{"formula": "tetragonal Al2 S2 Se1", "sg": "I4_1md, tetragonal", "xc": "ML-r2SCAN+rVV10", "tensile modulus [GPa]": 57}
{"formula": "monoclinic B4 Ir1 Pd5 Pt4 Y2", "sg": "P2/m, monoclinic", "xc": "ML-DFT (r2SCAN)", "elastic stiffness constant C66 [GPa]": 87}